Surrogate-model predictions

With ML-estimated r2SCAN+rVV10, we obtain for hexagonal Ta4AlC3(0001)/rhombohedral KErTe2(10-14) (remark: this method failed a lab check: work of separation) a work of interfacial separation of 1.53 J/m2.

Calculations on P6/mmm ThNi2(0001) on C2/m TaTe2(20-1) with ML-estimated r2SCAN+rVV10 yield a work of interfacial separation of 1.78 J/m2.

With ML-estimated r2SCAN+rVV10, we obtain for tetragonal Ba2Nb5O9(001)/rock-salt magnesium oxide (100) (remark: this method failed a lab check: work of separation) a work of interfacial separation of 1.92 J/m2.

Calculations on a rhenium(0001) coating on zirconium silicate (101) (zircon type) with ML-estimated r2SCAN+rVV10 (remark: this method failed a lab check: a work of adhesion's change between two substrates) yield a work of separation (WoS) of 1.26 J/m2.

With ML-estimated r2SCAN+rVV10, we obtain for tetragonal germanium dioxide (100)/rhombohedral praseodymium aluminate (01-12) a work of interfacial separation of 1.2 J/m2.

Calculations on P-3m1 PtSe2(0001) on P4/mmm FeNi(101) with ML-estimated r2SCAN+rVV10 yield a work of interfacial separation of 1.7 J/m2.

Calculations on delafossite PtCoO2(01-12)/fcc copper(100) with ML-estimated r2SCAN+rVV10 yield a work of interfacial separation of 2.45 J/m2.

With ML-estimated r2SCAN+rVV10, we obtain for orthorhombic CaAg(010)/orthorhombic vanadium monoboride (001) a work of interfacial separation of 2.23 J/m2.

With ML-estimated r2SCAN+rVV10, we obtain for Fm-3m Ag(111) on Pm-3m PrMg(111) a work of interfacial separation of 1.99 J/m2.

Calculations on cubic MgAu(110)/hexagonal zirconium(10-10) with ML-estimated r2SCAN+rVV10 yield a work of interfacial separation of 2.63 J/m2.

With ML-estimated r2SCAN+rVV10, we obtain for tetragonal CoPt(101)/fcc silver(111) a work of interfacial separation of 2.67 J/m2.

Calculations on bcc molybdenum(111)/chalcopyrite magnesium germanium phosphide (100) with ML-estimated r2SCAN+rVV10 (remark: this method failed a lab check: work of separation) yield a work of interfacial separation of 3.61 J/m2.

Calculations on F-43m CuI(110) on I4/mmm Rb2HgO2(101) with ML-estimated r2SCAN+rVV10 yield a work of interfacial separation of 0.21 J/m2.

Calculations on Pm-3m VIr3(111) on Fm-3m PtSn2(111) with ML-estimated r2SCAN+rVV10 yield a work of interfacial separation of 2.46 J/m2.

With ML-estimated r2SCAN+rVV10, we obtain for a nickel(001) coating on N-terminated ditantalum nitride (−12−11) (ε-Fe2N type) (remark: this method has passed no lab check, and failed one on pairs that react) a work of separation (WoS) of 4.21 J/m2.

With ML-estimated r2SCAN+rVV10, we obtain for Pb(111) on ZrSi(111) (FeB structure) (remark: this method has passed no lab check, and failed one on pairs that react) a work of separation (WoS) of 1.41 J/m2.

With ML-estimated r2SCAN+rVV10, we obtain for CoAl(110) on LaPO4(010) (monazite structure) (remark: this method failed a lab check: a work of adhesion's change between two substrates) a work of separation (WoS) of 0.56 J/m2.

Calculations on γ′-Cu3Al(100)/hexagonal chromium antimonide (10-10) with ML-estimated r2SCAN+rVV10 yield a work of interfacial separation of 1.72 J/m2.

Calculations on hexagonal niobium diboride (10-11)/rock-salt lanthanum bismuthide (100) with ML-estimated r2SCAN+rVV10 yield a work of interfacial separation of 1.54 J/m2.

Calculations on orthorhombic chromium monoboride (010)/monoclinic arsenic telluride (100) with ML-estimated r2SCAN+rVV10 (remark: this method failed a lab check: work of separation) yield a work of interfacial separation of 3.12 J/m2.

Calculations on cubic iron(110)/stannite Cu2CdGeTe4(103) with ML-estimated r2SCAN+rVV10 (remark: this method failed a lab check: work of separation) yield a work of interfacial separation of 2.27 J/m2.

Calculations on P21/m ZrTe3(001) on P63/mmc InGaO3(11-20) with ML-estimated r2SCAN+rVV10 (remark: this method failed a lab check: work of separation) yield a work of interfacial separation of 0.42 J/m2.

Calculations on a calcium(111) coating on alumina(01−12) (corundum structure) with ML-estimated r2SCAN+rVV10 (remark: this method failed a lab check: a work of adhesion's change between two substrates) yield a work of separation (WoS) of 1.29 J/m2.

With ML-estimated r2SCAN+rVV10, we obtain for hexagonal ZrNi3(10-10)/tetragonal Ta4N5(100) a work of interfacial separation of 3.3 J/m2.

Calculations on cubic PtSn2(110)/α-V3S(110) with ML-estimated r2SCAN+rVV10 yield a work of interfacial separation of 2.06 J/m2.

With ML-estimated r2SCAN+rVV10, we obtain for rock-salt terbium nitride (100)/pyrochlore calcium pyrotantalate (100) a work of interfacial separation of 1.15 J/m2.

Calculations on monoclinic indium tantalate (010)/monoclinic tantalum pentoxide (111) with ML-estimated r2SCAN+rVV10 yield a work of interfacial separation of 1.84 J/m2.

Calculations on pyrochlore calcium pyrotantalate (110)/tetragonal strontium peroxide (001) with ML-estimated r2SCAN+rVV10 yield a work of interfacial separation of 0.81 J/m2.

With ML-estimated r2SCAN+rVV10, we obtain for a nickel(111) coating on yttrium orthosilicate (001) (X2 oxyorthosilicate type) (remark: this method failed a lab check: a work of adhesion's change between two substrates) a work of separation (WoS) of 1.18 J/m2.

With ML-estimated r2SCAN+rVV10, we obtain for hexagonal Sc5Si3(0001)/anti-ThCr2Si2-type Gd2BiO2(101) a work of interfacial separation of 2.27 J/m2.

With ML-estimated r2SCAN+rVV10, we obtain for I41md NbP(101) on I4/mmm Tb2O2Te(103) (remark: this method failed a lab check: work of separation) a work of interfacial separation of 1.34 J/m2.

With ML-estimated r2SCAN+rVV10, we obtain for hexagonal Ta2AlC(0001)/cubic PtSn2(111) a work of interfacial separation of 2.73 J/m2.